However they are worded, all statements below give machine-learned estimates of the named method's results, not calculations or measurements. Some random noise has been added.

In the ML-predicted r2SCAN+rVV10 description of an overlayer of Nb (110) on Ta-terminated Ta2B (001) (CuAl2 structure) with 0.44 ML of F at the buried interface (remark: this method has passed no lab check, and failed one on pairs that react), the interfacial work of separation is 2.47 J/m2.
As for TiN (001)/TiSi2 (001) (C49 structure) with Ti at a dose of 1.2e15 cm^-2 between film and substrate (remark: this method has passed no lab check, and failed one on pairs that react), the relaxed work of adhesion with ML-predicted r2SCAN+rVV10 comes out at 3.8 J/m2.
Using ML-predicted DFT-r2SCAN, we find that the relaxed work of separation for the Al (111)/SrF2 (110) (fluorite structure) interface after the addition of O at an areal density of 5.7 nm^-2 (remark: not checked against measurements) is 0.7 J/m2.
Result for Mg (0001)/MgO (001) (rock salt structure) with 8.3 atoms/nm² of Zr between film and substrate (remark: not checked against measurements), ML-predicted DFT-r2SCAN level, work of separation: about 1.1 J/m2.
The predicted work of separation after relaxation for an overlayer of Pt (111) on Al2SiO5 (001) (andalusite structure) with H at a dose of 3.3e14 cm^-2 at the buried interface (remark: this method failed a lab check: a work of adhesion's change between two substrates), using ML-predicted r2SCAN+rVV10, is 1.1 J/m2.
The relaxed separation work (lower of the values for leaving the impurity on the film or on the substrate) for Cu (111) on MoSi-terminated Mo3Si (001) (A15 structure) with 7.4e14 F atoms per square centimetre between them (remark: not checked against measurements), according to ML-predicted DFT-r2SCAN, is 0.6 J/m2.
Going by ML-predicted r2SCAN+rVV10, the work of separation (relaxed separated slabs minus the joined interface, per unit area, with the impurity on its preferred side) for the interface between TiN (001) and CaF2 (110) (fluorite structure) containing a sheet density of 6.0e14 Cl atoms per cm² (remark: this method failed a lab check: a work of adhesion's change between two substrates) should be about 0.8 J/m2.
This section concerns the Au (111)/TiN (110) (rock salt structure) interface after the addition of 11.2 atoms of B per square nanometre (remark: not checked against measurements), whose separation energy per unit area (after relaxation, impurity kept on the side that minimizes the energy) in ML-predicted DFT-r2SCAN is about 1.75 J/m2.
For the interface between Ir (111) and B-terminated VB2 (0001) (aluminium diboride structure) containing an amount of Mg equivalent to 2/3 ML (remark: this method has passed no lab check, and failed one on pairs that react), ML-predicted r2SCAN+rVV10 gives the work of separation (relaxed separated slabs minus the joined interface, per unit area, with the impurity on its preferred side) as about 4.2 J/m2.
Checked the ML-predicted DFT-r2SCAN interfacial work of separation for the TiAl (101)/Ti-terminated Ti5Si3 (10-11) (Mn5Si3 structure) boundary decorated with 10.7 F atoms per square nanometre (remark: not checked against measurements) and got 0.9 J/m2.
Method: ML-predicted r2SCAN+rVV10; property: work of adhesion (energy per area to part the interface into relaxed surfaces, leaving the impurity where the energy is lower); structure: the Cu (001)-on-Al2O3 (0001) (corundum structure) interface carrying 1.0e15 atoms/cm² of Al (remark: this method failed a lab check: a work of adhesion's change between two substrates); value: about 1.25 J/m2.
When an overlayer of Cd (0001) on MoSi2 (110) (molybdenum disilicide structure) with C at 0.57 monolayer coverage at the buried interface (remark: not checked against measurements) is treated with ML-predicted DFT-r2SCAN, the relaxed interfacial work of separation is 1.32 J/m2.
What does ML-predicted r2SCAN+rVV10 give for the interfacial work of separation (both surfaces relaxed, impurity retained by the one that binds it more strongly) of Tl (0001) on TaC (001) (rock salt structure) with 6.0e14 H atoms per square centimetre where the two meet (remark: this method has passed no lab check, and failed one on pairs that react)? 1.3 J/m2.
For an overlayer of Au (001) on HfSiO4 (100) (zircon structure) with 2.6e14 atoms/cm² of Cr at the buried interface (remark: not checked against measurements), we find the ML-predicted DFT-r2SCAN interfacial work of separation to be 0.7 J/m2.
In this work, the work of adhesion (energy per area to part the interface into relaxed surfaces, leaving the impurity where the energy is lower) for Pd (001) on NbN (001) (rock salt structure) with Cl impurities at 6.2e14 cm⁻² between them (remark: not checked against measurements) at the ML-predicted DFT-r2SCAN level is 0.5 J/m2.
